ML estimates for known or invented materials.

| compound | space group | system | theory | surface formation energy [J/m²] |
|---|---|---|---|---|
| CaPd4As2 | No. 65 | (041) facet | ML-r²SCAN | 0.90 |
| RaPdH | P63/mmc | (0001) surface | ML-r²SCAN | 0.48 |